formula, space group, case, theory, CBM effective mass [m₀]
Li₂Ba₅W₃O₁₅, No. 186, -, ML-r2SCAN+rVV10, 2.3
Ca4Ru6O19, P1, -, ML-DFT (r2SCAN), 4
Sr₂MgGe₂O₇, No. 14, -, ML-DFT (r2SCAN), 0.4
Sr2ScRuO6, C2/m, -, ML-r2SCAN+rVV10, 0.7
C₁₈H₂₄CuN₆O₆, No. 2, -, ML-r2SCAN+rVV10, 26
SrCa₂F₆, No. 164, -, ML-r2SCAN+rVV10, 0.6
Sr₄Ca₆(O₂)(PO₄)₆, No. 2, -, ML-DFT (r2SCAN), 9
Li₂CaMgAl₂N₄, No. 4, -, ML-DFT (r2SCAN), 0.6
Rb2KLuF6, P212121, -, ML-DFT (r2SCAN), 0.6
Rb₂PbTa₂O₇, No. 44, -, ML-DFT (r2SCAN), 0.8
Be₂MnCl₆, No. 15, -, ML-r2SCAN+U+rVV10, 11
CsTlGeI₄, No. 107, -, ML-r2SCAN+rVV10, 0.22
Mg₂InSbO₆, No. 146, -, ML-DFT (r2SCAN), 0.3
KRbCl₂, No. 129, -, ML-r2SCAN+rVV10, 0.4
Ag₈Al₇MoF₃₂, No. 2, -, ML-DFT (r2SCAN), 0.6
Mg30NiCdO32, P4/mmm, -, ML-r2SCAN+U, 16
SrSnF4, R3, -, ML-DFT (r2SCAN), 1.1
ScIn5Se9, P63cm, carriers: electrons, "ML-HSE06 with spin-orbit coupling where it matters, over all directions", 0.3
Y₃CoO₆, No. 36, -, ML-r2SCAN+U, 32
Ba₂PoBr₈, No. 44, -, ML-DFT (r2SCAN), 1.0
C₄H₁₂BLi, No. 14, -, ML-r2SCAN+rVV10, 1.0
ZnGa₂SnN₄, No. 31, -, ML-r2SCAN+rVV10, 0.14
NdBiAl₂O₆, No. 146, -, ML-r2SCAN+rVV10, 0.7
Li₃Au₃Cl₈, No. 15, -, ML-r2SCAN+rVV10, 1.6
potassium arsenide (K₃As), No. 194, -, ML-r2SCAN+rVV10, 0.16
SrHfSn₂Se₃O₁₄, No. 1, -, ML-DFT (r2SCAN), 1.8
C₂₀H₃₁N₈O₁₁Nb₃Zn₂, No. 1, -, ML-r2SCAN+rVV10, 15
NaYbAlH₈N₅, No. 33, -, ML-DFT (r2SCAN), 26
TlFeBrF2, Cmmm, -, ML-r2SCAN+U, 0.9
RhSbS4, C2/m, -, ML-r2SCAN+rVV10, 0.8
Cs₂CdNiF₆, No. 225, -, ML-r2SCAN+U, 0.6
KP₄N₇, No. 15, -, ML-DFT (r2SCAN), 1.0